| compound | space group | system | method | remark | result |
|---|---|---|---|---|---|
| rhombohedral KYTe2 | #166 | (10-14) surface, from the bulk band edges | ML-HSE | - | IP 4.9 eV |
| amorphous Sb96Al4 oxide | - | - | an ML model of a learned potential | - | mass per unit volume 4.3 g/cm^3 |
| monoclinic C10H6ClNO2 | #14 | - | ML-r2SCAN+rVV10, quasi-harmonic to first order | - | mean linear thermal expansion coefficient at 300 K from r2SCAN 20 ppm/K |
| amorphous ZrMgO3/GaN stack | - | - | ML-r2SCAN with hybrid band edges | a learned potential made the glass; this method failed a lab check | conduction-band edge of ZrMgO3 above that of GaN 1.5 eV |
| a-Ta86B11P3 | - | - | ML-r²SCAN | a learned potential made the glass | density (d) 15.4 g/cm^3 |
| triclinic C4H12N2O13Sr2 | #2 | - | ML-r2SCAN+rVV10 | - | predicted electronic band gap 3.6 eV |
| CdGeAs2(101)/La2O2Te(103) | - | - | ML-r2SCAN+rVV10 | this method failed a lab check | work of separation 0.6 J/m² |
| monoclinic Nb2NiP3 | #12 | - | ML-r²SCAN | - | modulus of rigidity (G) 93 GPa |
| As(0001)/1L ZrNCl junction | - | - | ML-r2SCAN+rVV10 with HSE06 band edges | this method failed a lab check | barrier height Φ_Bn 0.2 eV |
| Zn3BeS4 | I-42m | Zn on S's site | ML-r2SCAN+rVV10 with HSE06 band edges | further charges may be stable | ε(0/−1) − E_v 3.0 eV |
| MoSrP | I4mm | - | ML-r²SCAN | - | formation enthalpy -0.6 eV per atom |
| monoclinic MgP2O6 | #15 | chlorine on the oxygen site (Cl_O) | ML-HSE | further charges may be stable | ε(+1/0) − E_v 4.8 eV |
| tetragonal Tl5Tc3Ru5WAu2 | #129 | - | ML-r²SCAN | - | Drude plasma frequency 3.4 eV |
| non-crystalline Ta2O5-BaO-HfO2 (molar ratio 50.4:39.1:10.5) | - | - | ML-r2SCAN+rVV10 | a learned potential made the glass | E_form -3.2 eV per atom |
| AgMg(110) on MgF2(110) (rutile structure) | - | - | ML-r2SCAN+rVV10 | this method failed a lab check | work of separation 0.7 J/m² |
| trigonal Sr2BeIn2Se3S3 | #164 | absolute temperature 300 K | ML-r2SCAN+rVV10 | - | lattice thermal conductivity κ_pure of isotopically pure material 4 W m-1 K-1 |
| crystalline ReNbC2 on top of amorphous HfO2, with 2 O/nm² at the interface | - | - | ML-r²SCAN | a learned potential made the glass | ideal work of separation with unrelaxed surfaces 3.0 J/m² |
| LiV4O5F7 | P1 | (1-11) surface, from the bulk band edges | ML-HSE | - | IP 8.0 eV |
| non-crystalline TeO2-Nb2O5-TiO2 (molar ratio 84.3:8.1:7.6) | - | - | ML-r2SCAN+rVV10 | a learned potential made the glass | E_form -1.5 eV per atom |
| MnCu6Au21 | P-3m1 | Cu and Au on each other's sites, charge: 0 | ML-r²SCAN | - | site-exchange energy for two neighboring atoms 0.0 eV |
| monoclinic LiSr2GaS4 | #11 | absolute temperature 300 K | ML-r2SCAN+rVV10 | - | lattice thermal conductivity κ_pure of isotopically pure material 1.5 W m-1 K-1 |
| MnZr(AsO4)2 | I-4m2 | - | ML-r2SCAN+U | - | predicted electronic band gap 3.3 eV |
| trigonal Lu3SeS2 | #164 | - | ML-r2SCAN+rVV10 | - | predicted electronic band gap 0.0 eV |
| V3Tc on top of amorphous SiO2 | - | - | ML-r²SCAN | a learned potential made the glass; this method failed a lab check | gate electrode EWF 4.0 eV |